compound & space group & case & method & result \\
\hline
barium manganese arsenide (BaMn$_2$As$_2$) & I4/mmm & T = 300 K & ML-r2SCAN+rVV10 & isotopically pure lattice thermal conductivity 4.2 W/(m K) \\
BeB$_6$MoS$_{10}$O$_3$ & P6$_3$/m & temperature: 300 & ML-DFT-r2SCAN & mean lattice thermal conductivity with one isotope of each element at 300 K by the Boltzmann equation in r2SCAN 8.7 W/(m K) \\
Al$_2$SiSe & I$\bar{4}$2d & - & ML-DFT-r2SCAN & mean lattice thermal conductivity with one isotope of each element at 300 K by the Boltzmann equation in r2SCAN 20.3 W/(m K) \\
Rb3AlAs2 & C2/c & at 300 K & ML-r2SCAN+rVV10 & isotopically pure lattice thermal conductivity 0.57 W/(m K) \\
Mn$_3$MgO$_7$ & R$\bar{3}$ & T = 300 K & ML-r2SCAN+U & isotopically pure lattice thermal conductivity 34 W/(m K) \\
GeNb2O6 & R3m & - & ML-DFT-r2SCAN & mean lattice thermal conductivity with one isotope of each element at 300 K by the Boltzmann equation in r2SCAN 2.02 W/(m K) \\
Zn$_4$CdSe$_4$Po & Imm2 & T = 300 K & ML-DFT-r2SCAN & isotopically pure lattice thermal conductivity 5.4 W/(m K) \\
KNa$_2$P$_3$O$_6$N$_3$H$_3$·2H$_2$O & P$\bar{1}$ & temperature: 300 & ML-DFT-r2SCAN & mean lattice thermal conductivity with one isotope of each element at 300 K by the Boltzmann equation in r2SCAN 1.31 W/(m K) \\
CdCs$_2$Te$_2$ & Ibam & - & ML-DFT-r2SCAN & mean lattice thermal conductivity with one isotope of each element at 300 K by the Boltzmann equation in r2SCAN 0.55 W/(m K) \\
WCoMgCa$_7$O$_{12}$ & P$\bar{1}$ & T = 300 K & ML-DFT-r2SCAN & isotopically pure lattice thermal conductivity 3.9 W/(m K) \\
GaCdSbS & R3m & T = 300 K & ML-r2SCAN+rVV10 & isotopically pure lattice thermal conductivity 12.7 W/(m K) \\
ZnAl2Te4 & Cm & at 300 K & ML-DFT-r2SCAN & isotopically pure lattice thermal conductivity 5.5 W/(m K) \\